Estimates, from a fitted model

For each compound: ML-estimated Poisson's ratio; ML-estimated thermal conductivity k [W m⁻¹ K⁻¹]; ML-estimated ΔH_f [eV/at.]
Mn7Si 0.24 7.5 -0.17
Ta4CsN7 0.28 4.82 -1.1
Mg3Sb1.4925As0.4975Te0.006Se0.004 0.33 1.44 -0.56
Al6As 0.28 32.5 -0.10
ZrTe0.0748N0.8602 0.26 18.4 -1.8
Cs0.9Ag0.1O 0.34 0.73 -1.2
MnBi3Te3Pt5 0.38 5.7 -0.36
Yb3K2F11 0.27 2.36 -4.0
Cu6Si5 0.29 44.5 -0.05
Nd2Ge2O7 (space group Fd-3m, cubic) 0.27 4.01 -2.9
F 0.27 2.33 -0.22
SrFe2 0.29 9.4 0.17
Ba2GeH2O5 0.31 1.90 -2.3
AlCaLaTe4 (space group Pnma) 0.28 0.76 -1.4
Y0.99Pr0.01 0.24 13.3 -0.09
SnCr2C 0.30 15.6 -0.08
Ru17Ge31 0.25 6.6 -0.30
Si2CS 0.21 39.0 -0.42
Rb2BaMo2O8 (space group R-3m, rhombohedral) 0.31 1.39 -2.4
ZrBr2.635I0.465 0.28 1.26 -1.6
La0.25Ho2.75SbO7 0.27 1.56 -3.3
Nb2.4Ti0.6AlC 0.23 21.8 -0.58
Ti2AlB 0.20 32.5 -0.60
CoCr2B2 0.22 21.5 -0.40
Ta9V8Ti2N 0.33 11.6 -0.21
EuCo1.88Ni0.12As2 0.25 9.6 -0.70
Cd0.8Au0.2 0.36 59 -0.09
RhCoMn 0.31 37.4 -0.20
IF 0.26 1.21 -0.9
InCuSe1.96S0.04 0.34 3.93 -0.52
Ba0.92Ir4Sb6.5Sn5.5 0.28 3.12 -0.43
LiBH12O4 0.28 1.66 -0.8